Rough figures, taken from calculations and perturbed at random.

For a system consisting of vacancy-mediated Ga diffusion on the La sublattice in lanthanum oxide (La2O3) (P-3m1, hexagonal, charge state -3), the approximate hybrid DFT (HSE06) migration barrier within the (0 0 1) plane is about 1.1 eV.
The short answer is that the approximate DFT (r2SCAN) E_m along [0 1 0] for interstitial Ni (Ni_i) diffusion in aluminum oxide (Al2O3) (C2/m, θ-phase, charge state +2, unpaired electrons: 2) is about 0.7 eV.
With approximate DFT (r2SCAN), the migration barrier for 3D diffusion for vacancy-mediated Co diffusion on the Cu sublattice in Cu (Fm-3m, fcc) is about 1.22 eV.
The predicted migration barrier for 3D diffusion for interstitial Mg (Mg_i) diffusion in aluminum oxide (Al2O3) (R-3c, corundum, charge state +2), using approximate DFT (r2SCAN), is about 2.37 eV.
What does approximate DFT (r2SCAN) give for the migration barrier for 3D diffusion of O migration by the interstitial mechanism in W (Im-3m, bcc)? 0.0 eV.
Density functional theory with approximate DFT (r2SCAN) puts the migration barrier for 3D diffusion for interstitial Ag (Ag_i) diffusion in hafnium oxide (HfO2) (P2_1/c, monoclinic, charge state +1) at 2.23 eV.
